monoclinic CdMg2S3 (#9) / ML-r²SCAN+rVV10 / shear modulus G 19 GPa
tetragonal Rh2SrSeS3 (#129) / ML-r²SCAN / shear modulus G 33 GPa